Estimates for ideal, clean interfaces

Task: estimate the surrogate r2SCAN+rVV10 result for the Nb3B2(100)/CuInO2(01-12) interface (remark: this method failed a lab check: work of separation).
Answer: work of separation W_sep 3.1 J/m2

Q: What does surrogate r2SCAN+rVV10 give for the ScSi(111)/TaN(10-10) (P-62m) interface?
A: The work of separation W_sep is 3.15 J/m2.

Q: What does surrogate r2SCAN+rVV10 give for the YNi2(110)/TlF(100) interface (remark: this method failed a lab check: work of separation)?
A: The work of separation W_sep is 1.18 J/m2.

Q: What does surrogate r2SCAN+rVV10 give for Hf(0001) on Si2N2O(010) (sinoite structure) (remark: this method failed its lab check)?
A: The work of separation W_sep is 3.02 J/m2.